crystal  symmetry  theory  absorption of a small sphere in water (700 to 1350 nm) [μm²/μm³]
Sr2MgTi3Zn3Ag  P21/c  ML-r²SCAN  5.5
AlAg₅Zn₆  Immm  ML-r²SCAN  2.6
GdFe₄In  F4̄3m  ML-r²SCAN  5.7
La₄SbAsSe₂  P2/m  ML-r²SCAN+rVV10  19
YbNiTl  I4/m  ML-r²SCAN  5.1
plutonium monosulfide  R3̄m  ML-r²SCAN  6.5
CaHfP  P4/nmm  ML-r²SCAN+rVV10  6.9
Er₂CuSi₈  P4/mmm  ML-r²SCAN  3.0
ZnCo₃  Cmmm  ML-r²SCAN  4.0
Ga₆FeNi₁₁SbAs  Pmmm  ML-r²SCAN  5.3
Cu2TlTe3  Imm2  ML-r²SCAN+rVV10  13
Cs3Ag2PdF9  P-3m1  ML-r²SCAN+rVV10  23
Pr₆CuSe₂  P6̄2m  ML-r²SCAN  5.3
YZr₂Ir₄Zn  R3̄m  ML-r²SCAN  5.4
LaSc₁₆Zn₄In₉Rh₄  Pm  ML-r²SCAN  4.9
Sr2Mg2In4Ge3W2  P4/nmm  ML-r²SCAN  4.5
Au7In3  P63mc  ML-r²SCAN  2.6
BaNa2YZn3Au4  P4/mmm  ML-r²SCAN  4.4
Ca₃GdTe₄  Pmmm  ML-r²SCAN  10
Pd2Ag3ZnAl4  P-4m2  ML-r²SCAN  5.3
BaZnGaAl₂  I4mm  ML-r²SCAN  5.7
Mg₂Pd₅Si₃  Ibam  ML-r²SCAN  4.6
TmPd₅Sn₂  Immm  ML-r²SCAN  5.7
Ce₅Ni₁₀As₆P₄  P1  ML-r²SCAN  5.7